crystal	functional	mass per unit volume [g cm⁻³]
amorphous Al56Si33Mg11 oxide	an ML model of a learned potential	2.6
amorphous Se14Si10S76	an ML model of a learned potential	2.2
amorphous Si66Sc14La12Al8 oxynitride with 31% N	an ML model of a learned potential	3.3
Ga₆As₄₅S₄₉ glass (at.%)	an ML model of a learned potential	3.4
amorphous Sb15Si10Te53Se22	an ML model of a learned potential	5.1
(SiO₂)₀.₆₇₈(Ta₂O₅)₀.₁₁₁(SrO)₀.₂₁₁ glass	an ML model of a learned potential	3.8
amorphous Ge13Ga12S41Te34	an ML model of a learned potential	4.1
amorphous Si88Mg12 oxynitride with 38% N	an ML model of a learned potential	2.6